## orthorhombic Rh6PtIrCuZr10Hf3 (space group Pmmn)
ML-r2SCAN results
square root of the mean-square Fermi velocity: 3.38 ×10⁵ m/s

## hexagonal InCr2MnLu3C2 (space group P63/mmc)
ML-r2SCAN results
N(EF): 0.405 per eV per atom

## orthorhombic Rb-Hf-Bi compound Rb4HfBi8 (space group Pmm2)
ML-r2SCAN+rVV10 results
density: 6.92 g cm⁻³

## Mg3Al2Ga4 (space group Fmmm)
ML-r2SCAN results
L*: 92.5